Surrogate-model predictions (not simulated directly)

Ra2MnUO6 in Fm-3m
functional: ML-r2SCAN+U and HSE06
ε$_{∞}$: 4.42

HfCeO4 in I-4m2
functional: ML-DFT-HSE06
ε$_{∞}$: 4.89

TaAl$_{3}$Sr$_{3}$Si$_{2}$O$_{14}$ in P321, no. 150
functional: ML-DFT-r2SCAN
ε$_{∞}$: 3.05

In$_{2}$Cs$_{2}$Sb$_{2}$O$_{7}$ in P-3, no. 147
functional: ML-DFT-r2SCAN
r2SCAN-calculated ε$_{inf}$: 3.28

RbBO$_{2}$N$_{5}$ in Cc, no. 9
functional: ML-DFT-r2SCAN
r2SCAN-calculated ε$_{inf}$: 2.47

Er2MoO6 in I41/acd
functional: ML-r2SCAN and HSE06
ε$_{∞}$: 4.04

Tl$_{2}$SiSe$_{3}$ in P-1, no. 2
functional: ML-DFT-HSE06
ε$_{∞}$: 7.14

Nb$_{2}$Ni$_{4}$Se$_{9}$ in Pbcn, no. 60
functional: ML-DFT-HSE06
ε$_{∞}$: 14.1